Estimated by a model fitted to DFT

{"formula": "film of AlGaAs₂(001) [P4̄m2] [zincblende (100)] on SrHfO₃(010) [Pnma]", "xc": "estimated r²SCAN+rVV10", "work of separation [J/m²]": 1.41}
{"formula": "film of MgAs₄(101) [P4₁2₁2] on GaN(112̄0) [P6₃mc]", "xc": "estimated r²SCAN+rVV10", "work of separation [J/m²]": 1.08}
{"formula": "I4/mmm TiAl3(101) on F-43m BN(110)", "xc": "estimated r²SCAN+rVV10", "remark": "this method failed a lab check: work of separation", "work of separation [J/m²]": 2.43}
{"formula": "Fd-3m Fe3O4(111) on Pm-3m MgPd(111)", "xc": "estimated r²SCAN+rVV10", "work of separation [J/m²]": 2.12}